# Predictions of a model fitted to DFT for known or invented materials (not calculations)

* BaMg2(PO4)2 (R-3): ML-r2SCAN hole polaron coupling constant (Froehlich alpha) 9
* orthorhombic Li2AlF5 (Immm, no. 71): ML-r2SCAN hole polaron coupling constant (Froehlich alpha) 12
* orthorhombic Rb2H2Cl3F (Fmm2, no. 42): ML-r2SCAN hole polaron coupling constant (Froehlich alpha) 11
* tetragonal Sr2Ac3N3H4 (I4/mmm, no. 139): ML-r2SCAN hole polaron coupling constant (Froehlich alpha) 2.4
* triclinic SrY2Zr2O7F2 (P-1, no. 2): ML-r2SCAN hole polaron coupling constant (Froehlich alpha) 7
* triclinic Ca12Hf3MnSiP17 (P-1, no. 2): ML-r2SCAN hole polaron coupling constant (Froehlich alpha) 1.1
* monoclinic LiPa2N2H11 (P21/c, no. 14): ML-r2SCAN+rVV10 and r2SCAN hole polaron coupling constant (Froehlich alpha) 2.6
* trigonal BeZn4Se5 (P3m1, no. 156): ML-r2SCAN hole polaron coupling constant (Froehlich alpha) 1.0
* monoclinic Ba3NI3 (C2/m, no. 12): ML-r2SCAN+rVV10 and r2SCAN hole polaron coupling constant (Froehlich alpha) 7
* rhombohedral MgP2W2Se5S5 (R3, no. 146): ML-r2SCAN+rVV10 and r2SCAN hole polaron coupling constant (Froehlich alpha) 0.3
* orthorhombic Ba2Bi2Se5 (Ima2, no. 46): ML-r2SCAN+rVV10 and r2SCAN hole polaron coupling constant (Froehlich alpha) 1.4
* orthorhombic K3LaH12Os2 (Pmc21, no. 26): ML-r2SCAN hole polaron coupling constant (Froehlich alpha) 10
* cubic BaMg15C8 (F-43m, no. 216): ML-r2SCAN hole polaron coupling constant (Froehlich alpha) 1.0
* monoclinic SrTiGe2O7 (C2, no. 5): ML-r2SCAN hole polaron coupling constant (Froehlich alpha) 5
* cubic BaCaSi (F-43m, no. 216): ML-r2SCAN hole polaron coupling constant (Froehlich alpha) 1.1
* cubic Na3In3PdW2O8 (Fm-3m, no. 225): ML-r2SCAN hole polaron coupling constant (Froehlich alpha) 4
* SrCa2S3 (Immm): ML-r2SCAN hole polaron coupling constant (Froehlich alpha) 2.1
* monoclinic ordered RuSb0.5P1.5 (Pm, no. 6): ML-r2SCAN hole polaron coupling constant (Froehlich alpha) 0.26
* Y3In2Ga3O10 (P21/c): ML-r2SCAN hole polaron coupling constant (Froehlich alpha) 5
* cubic francium hydride (FrH) (Fm-3m, no. 225): ML-r2SCAN+rVV10 and r2SCAN hole polaron coupling constant (Froehlich alpha) 2.3
* rhombohedral Cd2SnGeAs4 (R32, no. 155): ML-r2SCAN hole polaron coupling constant (Froehlich alpha) 0.15
* monoclinic KHo2TlSe2S2 (P21, no. 4): ML-r2SCAN+rVV10 and r2SCAN hole polaron coupling constant (Froehlich alpha) 2.0
* tetragonal ScGeTaO6 (P42nm, no. 102): ML-r2SCAN hole polaron coupling constant (Froehlich alpha) 3.1
* rhombohedral Ba2SrC6O6N6 (R-3, no. 148): ML-r2SCAN hole polaron coupling constant (Froehlich alpha) 12
* hexagonal sodium disulphide (Na2S2) (P63/mmc, no. 194): ML-r2SCAN+rVV10 and r2SCAN hole polaron coupling constant (Froehlich alpha) 4
* Ba2SrMgP2O (Immm): ML-r2SCAN+rVV10 and r2SCAN hole polaron coupling constant (Froehlich alpha) 1.6
* orthorhombic Pt3V2Se8 (Pbam, no. 55): ML-r2SCAN hole polaron coupling constant (Froehlich alpha) 0.26
* hexagonal Hf2In3W3Br3O16 (P63/mmc, no. 194): ML-r2SCAN hole polaron coupling constant (Froehlich alpha) 5
* Mg3WO6 (R-3): ML-r2SCAN hole polaron coupling constant (Froehlich alpha) 6
* rhombohedral Ca2ThHf6O16 (R-3, no. 148): ML-r2SCAN hole polaron coupling constant (Froehlich alpha) 5
* AsOI3 (C2): ML-r2SCAN+rVV10 and r2SCAN hole polaron coupling constant (Froehlich alpha) 1.9
* monoclinic Li3CuAsP3 (C2/m, no. 12): ML-r2SCAN hole polaron coupling constant (Froehlich alpha) 0.5